Estimates, from a fitted model

For each compound: ML-estimated band gap E_g [eV]; ML-estimated enthalpy of formation [eV per atom]
CuOSbSe: 1.00 -0.71
CdGa2Se10W3: 1.18 -0.56
Bi2Te0.18Se2.82: 0.39 -0.28
CaH4O2Rb2S2: 4.27 -1.41
Na0.25H0.75YO2: 5.68 -2.97
Ca3GaP3: 1.41 -1.15
Zn0.85Cu0.15O: 2.82 -1.65
IrS7Sr3: 1.63 -1.41
Be2SnSiP4: 1.79 -0.37
HoPS: 1.29 -1.74
Mg0.28Zn0.72S: 3.97 -1.23
K2MgO12Se5: 4.47 -1.42
KLuS1.92O0.08 (R-3m, rhombohedral): 4.01 -2.15
Al4PbTe3: 1.13 -0.39
DyBi(SbS4)2: 1.27 -0.63
GeSe0.01O0.99: 2.20 -1.38